Learned estimates of DFT results (not first-principles results)

BaNd₂ZnS₅(110) surface (I4/mcm) | ML-r2SCAN (remark: 4f levels left out) | valence band maximum below the vacuum level: 5.2 eV
Ac₂H₂TeSe (Cm) | ML-r2SCAN | effective mass (holes): 0.9 m0
scandium disilicate (111)/scandium trialuminide (111) interface | ML-r2SCAN+rVV10 (remark: this method failed a lab check) | reversible work per unit area to separate the interface into two free surfaces: 1.0 J/m^2
amorphous La61Si39 oxide | ML-r2SCAN (remark: a learned potential made the glass) | estimated Eg including tail states: 4.4 eV
Cu13Ga2SnS16 (Cm) | ML-r2SCAN | G: 28 GPa
C₁₇H₁₆O₂(001) surface (I4/m), from the bulk band edges | ML-HSE06 | valence band maximum below the vacuum level: 5.8 eV
MgHgSn₂As₄ (I-4), Li(Mg), in the growth that favours it most | ML-r2SCAN+rVV10 with HSE06 band edges (remark: further charges may be stable) | formation energy for EF in the middle of the band gap: 0.6 eV
CrAu (Pmma), neutral V(Cr), Cr-rich | ML-r2SCAN | formation enthalpy: 1.0 eV
GeSi3Te8 (P-4) | ML-r2SCAN+rVV10, quasi-harmonic to first order | r²SCAN orientation-averaged coefficient of linear thermal expansion at 300 K: 11 10⁻⁶/K
Nb₃V₈Sb (P3m1) | ML-PBEsol | G: 56 GPa
Ba₄N₂HI(11-23) surface (R-3m) | ML-r2SCAN | specific surface energy: 0.3 J/m^2
amorphous Ta15As75Te10 | ML-r2SCAN (remark: a learned potential made the glass) | static dielectric constant: 19